Ca4TeSe3 (space group P2/c, monoclinic) | ML-r2SCAN and r2SCAN+rVV10 | refractive index n 2.3
Si(OH)Br (space group C2/m, monoclinic) | ML-r2SCAN+SOC | conduction band spin splitting parameter α_c 0.000 eV Å
intermetallic NbRu3RhGa3 (space group R-3m, rhombohedral) | ML-DFT (r2SCAN) | rms band velocity at the Fermi level 5.2 ×10⁵ m/s
BaSbBi2 (space group Cmcm) | ML-r2SCAN+rVV10 | elastic modulus 32 GPa
Co2IrZn2 (space group Cmmm) | ML-DFT (r2SCAN) | largest local spin moment inside an integration sphere 1.9 μ_B
CsCeSc4InGaCl16 (space group R-3) | ML-r2SCAN+rVV10 shifted to the HSE06 gap | direct optical absorption coefficient α at λ = 589 nm 0 per μm
intermetallic Sc2NiIr3 (space group R-3m, rhombohedral) | ML-DFT (r2SCAN) | total DOS at the Fermi energy calculated with SOC 0.7 per eV per atom
LiGa2AsTe2 (space group I-4m2, tetragonal), fluorine-on-tellurium substitution (F_Te), under the most favorable growth conditions for the defect | ML-r2SCAN+rVV10 with HSE06 band edges (remark: further charges may be stable) | formation energy at the VBM for charge state -1 3.0 eV
C18H10I2Br2O2 (space group P-1, triclinic) | ML-r2SCAN+rVV10 shifted to the HSE06 gap | maximum theoretical PV efficiency for a 0.5-micrometer-thick absorber (direct absorption only) 3 %
Y2Cu4AsGe3 (space group P-4m2, tetragonal) | ML-DFT (r2SCAN) | ρλ along the worst axis 33 ×10⁻¹⁶ Ω m²
KTa2Co2BiSb2 (space group P3m1, trigonal), neutral bismuth vacancy (V_Bi) | ML-DFT (r2SCAN) | net magnetic moment of the vacancy supercell relative to the pristine supercell 0.04 μ_B
calcium cobalt gold oxide Ca3CoAuO6 (space group C2/c, monoclinic) | ML-r2SCAN+U | rate of change of the band gap with pressure 0 meV/GPa
TaNi2Ga–CdZnTe2(001) interface | ML-r2SCAN with HSE06 band edges (remark: this method failed a lab check) | p-type barrier height 0.7 eV
R-3m Bi2Te3(0001) on I4/mmm Ca4Sb2O(001) | ML-r2SCAN+rVV10 with HSE06 band edges | conduction band offset E_c(film) − E_c(substrate) -2.0 eV
InICl2 (space group P-1, triclinic) | ML-DFT (r2SCAN) | r2SCAN gap without SOC 2.8 eV
rubidium palladium sulfide Rb2PdS2 (space group Immm, orthorhombic) | ML-r2SCAN+rVV10 | transverse acoustic velocity 2.1 km/s